* interface of CdSSe (62.5% Se) with GaSb, pseudomorphic on InP(001): ML-HSE06 + spin-orbit coupling (remark: this method failed a lab check) valence-band offset (CdS$_{0.375}$Se$_{0.625}$ minus GaSb) -1.7 eV
* interface between Au (111) and LaGaO$_3$ (010) (orthorhombic perovskite structure): ML-r²SCAN+rVV10 with HSE06 band edges Schottky barrier to the conduction band 3.4 eV
* tetragonal LuHf$_2$Pt$_3$Si$_2$Bi [I$\bar{4}$m2]: ML-r2SCAN meta-GGA bulk elastic modulus 143 GPa
* tetragonal HgZnSi$_2$As$_4$ [I$\bar{4}$]: ML-HSE06 hybrid DFT predicted E$_{gap}$ 1.3 eV
* glassy Ta$_{24.6}$Sc$_{7.3}$O$_{59.2}$N$_{8.8}$: ML-r2SCAN meta-GGA (remark: a learned potential made the glass) predicted electronic gap counting tail states 3.0 eV
* monolayer ZrSe3 on Au(110): ML-r²SCAN+rVV10 with HSE06 band edges (remark: this method failed a lab check) Schottky barrier to the conduction band 0.3 eV
* orthorhombic CaCuO$_2$ [Cmcm]: ML-HSE06, on the structure from r²SCAN+U electronic contribution to the dielectric constant 4.3
* LiMnSe2 [Pbcn]: ML-r2SCAN meta-GGA modulus of elasticity in shear 25 GPa
* interface of InGaSb (18.75% In) with InAs, pseudomorphic on InP(110): ML-HSE06 + spin-orbit coupling (remark: this method failed a lab check) valence-band offset (In$_{0.1875}$Ga$_{0.8125}$Sb minus InAs) 0.8 eV
* interface between Cu (111) and ScPO$_4$ (100) (zircon structure): ML-r²SCAN+rVV10 (remark: this method failed a lab check) reversible work per unit area to separate the interface into two free surfaces 0.6 J/m²
* orthorhombic Ag$_2$SiSeS$_2$ [Imm2], (011) facet: ML-r2SCAN meta-GGA surface energy σ 0.3 J/m²
* triclinic ScIrAl$_4$GeSi [P1], (01$\bar{1}$) facet: ML-r2SCAN meta-GGA meta-GGA (r2SCAN) adsorption energy for *H -0.5 eV
* ScCu2Ga on 4H-SiC(000-1): ML-r2SCAN meta-GGA interfacial energy per unit area (γ$_{int}$) 1.1 J/m²
* bilayer NaRuO$_2$: ML-r²SCAN+rVV10 (remark: this method failed a lab check) energy per unit area required to separate the layers 0.47 J/m²
* orthorhombic KPb$_5$ScO$_{12}$ [Pnma], (121) facet: ML-r2SCAN meta-GGA surface energy σ 0.7 J/m²
* rhombohedral CsTbTe$_2$ [R$\bar{3}$m]: ML-HSE06 hybrid DFT electronic contribution to the dielectric constant 5.7
* Cmc2$_1$ Bi$_2$SiO$_5$ (100) contacted by P4/mmm MnPt (110): ML-r²SCAN+rVV10 with HSE06 band edges (remark: this method failed a lab check) Schottky barrier to the conduction band 1.4 eV
* monoclinic TaOBrCl$_2$ [C2/m], 300 K: ML-r²SCAN+rVV10 isotopically pure lattice thermal conductivity 3 W/mK
* interface of In$_{0.1875}$Al$_{0.0625}$Ga$_{0.75}$Sb with InGaSb (18.75% In), pseudomorphic on InAs(001): ML-HSE06 + spin-orbit coupling (remark: this method failed a lab check) valence-band offset (In$_{0.1875}$Al$_{0.0625}$Ga$_{0.75}$Sb minus In$_{0.1875}$Ga$_{0.8125}$Sb) 0.0 eV
* monoclinic MgFeGe$_2$O$_6$ [C2/c]: ML-HSE06 hybrid DFT electronic contribution to the dielectric constant 3.4
* orthorhombic BaTiO$_4$ [Pnma]: ML-r2SCAN meta-GGA E$_f$ -2.8 eV/atom
* monoclinic RuPS [P2$_1$/c], substitutional N on the S site (NS): ML-DD-RSH-CAM (remark: further charges may be stable) charge-state transition level (0/-) referenced to the VBM 0.5 eV
* monoclinic Sc$_8$Cu$_2$Al [C2/m], (010) facet: ML-r2SCAN meta-GGA work function Φ 3.5 eV
* a-HfO$_2$–crystalline Sb$_3$Nb interface, interfacial oxygen 7 nm⁻²: ML-r2SCAN meta-GGA (remark: a learned potential made the glass; this method failed a lab check) Φ$_m$,eff 4.9 eV